Estimates for ideal, clean interfaces

- Fm-3m ScAs(100) on Fm-3m Al(111): estimated r2SCAN+rVV10 ideal work of separation 1.1 J m-2
- orthorhombic InGaN<sub>2</sub>(100) [wurtzite (11-20)] grown on cubic ZnSe(100): estimated r2SCAN+rVV10 ideal work of separation 1.6 J m-2
- pyrochlore Bi<sub>2</sub>Ir<sub>2</sub>O<sub>7</sub>(100) grown on monoclinic BiVO<sub>4</sub>(010): estimated r2SCAN+rVV10 (remark: this method failed a lab check: work of separation) ideal work of separation 1.04 J m-2
- D022 NbGa<sub>3</sub>(001) grown on cubic Cu<sub>3</sub>Au(111): estimated r2SCAN+rVV10 ideal work of separation 2.8 J m-2
- tetragonal Nb<sub>5</sub>Se<sub>4</sub>(110) grown on hexagonal Ru(10-10): estimated r2SCAN+rVV10 ideal work of separation 2.76 J m-2
- hexagonal Ti(0001) grown on C40 TaGe<sub>2</sub>(10-10): estimated r2SCAN+rVV10 ideal work of separation 4.33 J m-2
- tetragonal TiAlN<sub>2</sub>(001) [rock salt (100)] grown on Heusler Co<sub>2</sub>FeSi(110): estimated r2SCAN+rVV10 ideal work of separation 3.34 J m-2
- cubic Pd<sub>3</sub>Sn(100) grown on hexagonal PdTe(10-10): estimated r2SCAN+rVV10 ideal work of separation 2.21 J m-2
- tetragonal YSi<sub>2</sub>(001) grown on cubic ZnSe(110): estimated r2SCAN+rVV10 (remark: this method failed a lab check: work of separation) ideal work of separation 0.68 J m-2
- tetragonal ThOS(001) grown on orthorhombic CaCl<sub>2</sub>(010): estimated r2SCAN+rVV10 ideal work of separation 0.69 J m-2
- fcc Pt(110) grown on cubic CoSi<sub>2</sub>(111): estimated r2SCAN+rVV10 ideal work of separation 4.43 J m-2
- I4/mmm NbPd3(101) on F-43m InAs(110): estimated r2SCAN+rVV10 (remark: this method failed a lab check: work of separation) ideal work of separation 2.5 J m-2